Values estimated by a neural network for possibly hypothetical materials (not calculations).

Crystal & Theory & Remark & CBM of the second layer relative to the first layer [eV] \\
\hline
Si1−xGex (x = 0.625)–Si0.59375Ge0.3125Sn0.09375 heterointerface (substrate: Si0.84375Ge0.15625(001)) & ML-HSE06 + spin-orbit coupling & this method failed a lab check & -0.15 \\